ML estimates for materials that may not exist.

When Mg₂O₈Sr₃ (C2/c) is calculated with ML-DFT-r2SCAN, the high-frequency dielectric constant ε∞ (r2SCAN) is 3.1.
When LaGdFe2O6 (R3) is calculated with ML-DFT-r2SCAN, the high-frequency dielectric constant is 5.9.